| Crystal | Symmetry | Case | Theory | Remark | ΔM_tot [μB] |
|---|---|---|---|---|---|
| ordered AlAs0.25P0.75 | P-43m, no. 215 | neutral Vac(P), P-rich growth conditions | ML-r2SCAN | - | 0.99 |
| ScSb3Se6 | R-3m, no. 166 | neutral Vac(Se), Se-rich growth conditions | ML-r2SCAN+rVV10 | - | 0.00 |
| SrHf2O5 | P1 | neutral O vacancy, O-rich | ML-r2SCAN | - | -0.01 |
| Ra5Mn6Co8O29 | Pbcn | neutral Ra vacancy, Ra-rich | ML-r2SCAN+U | - | 0.40 |
| iodic acid | P2_12_12_1, no. 19 | neutral Vac(I), I-rich growth conditions | ML-r2SCAN+rVV10 | - | 1.08 |
| CSi | F-43m | neutral C vacancy, C-rich | ML-r2SCAN | - | 0.01 |
| CdAg2GeSeS3 | Cm, no. 8 | neutral Vac(S), S-rich growth conditions | ML-r2SCAN | - | 0.00 |
| thulium aluminum garnet | Ia-3d, no. 230 | neutral Vac(O), O-rich growth conditions | ML-r2SCAN | 4f moments left out | 0.00 |
| Pd3CaO4 | Pm-3n, no. 223 | neutral Vac(Pd), Pd-rich growth conditions | ML-r2SCAN | - | 0.01 |
| Rh15Sn3Fe2In13Sc8 | P3m1, no. 156 | neutral Vac(Sn), Sn-rich growth conditions | ML-r2SCAN | - | 0.01 |
| Cu2PtSi | Pnma, no. 62 | neutral Vac(Pt), Pt-rich growth conditions | ML-r2SCAN | - | 0.00 |
| In2Se5 | C2/m, no. 12 | neutral Vac(In), In-rich growth conditions | ML-r2SCAN+rVV10 | - | 1.00 |
| SrCaNiGa | R3m | neutral Sr vacancy, Sr-rich | ML-r2SCAN | - | 0.01 |
| PuH2V2O6 | P-3m1, no. 164 | neutral Va(V), V-rich growth conditions | ML-r2SCAN+rVV10 | - | -1.49 |
| IrAuP | P4/nmm, no. 129 | neutral Vac(Ir), Ir-rich growth conditions | ML-r2SCAN | - | 0.00 |
| Ta6Sr11C3O15 | P-1, no. 2 | neutral Vac(O), O-rich growth conditions | ML-r2SCAN+rVV10 | - | 0.01 |
| SrP2O6 | P21/c | neutral Sr vacancy, Sr-rich | ML-r2SCAN | - | 2.16 |
| Mg2Rh5AsP2 | P4/mbm | neutral As vacancy, As-rich | ML-r2SCAN | - | -0.01 |
| HgZn3Te4 | P-43m | neutral Hg vacancy, Hg-rich | ML-r2SCAN+rVV10 | - | 0.00 |
| scandium oxyorthosilicate | Cmc2_1, no. 36 | neutral Vac(O), O-rich growth conditions | ML-r2SCAN | - | 0.00 |
| tetragonal RuNb | - | neutral Vac(Nb), Nb-rich growth conditions | ML-r2SCAN | - | 0.00 |
| ZrCo6As6 | P6/mmm | neutral Zr vacancy, Zr-rich | ML-r2SCAN | - | -0.01 |
| NpNa4Se5 | I4/m, no. 87 | neutral Vac(Na), Na-rich growth conditions | ML-r2SCAN | - | 0.81 |
| Bi3Cd2Hf3Y4 | P1, no. 1 | neutral Vac(Hf), Hf-rich growth conditions | ML-r2SCAN | - | 0.05 |
| Sr2B2S7 | Ama2, no. 40 | neutral Vac(B), B-rich growth conditions | ML-r2SCAN | - | 1.03 |
| ZnCu | P4/mmm, no. 123 | neutral Vac(Zn), Zn-rich growth conditions | ML-r2SCAN | - | 0.00 |
| tin dioxide | P2_1/c, no. 14 | neutral Vac(O), O-rich growth conditions | ML-r2SCAN | - | -0.01 |
| Cr2AgS4 | Fd-3m, no. 227 | neutral Vac(Cr), Cr-rich growth conditions | ML-r2SCAN+rVV10 | - | -5.05 |
| tungsten dioxide | P4_2/mnm, no. 136 | neutral Vac(O), O-rich growth conditions | ML-r2SCAN+U | - | 0.35 |
| tricalcium tungstate | P2_1/c, no. 14 | neutral Vac(O), O-rich growth conditions | ML-r2SCAN | - | 0.01 |
| Ga2ScN3 | Cmc2_1, no. 36 | neutral Vac(N), N-rich growth conditions | ML-r2SCAN | - | 1.03 |
| ZnCaSi2 | R3m, no. 160 | neutral Vac(Zn), Zn-rich growth conditions | ML-r2SCAN+rVV10 | - | -0.01 |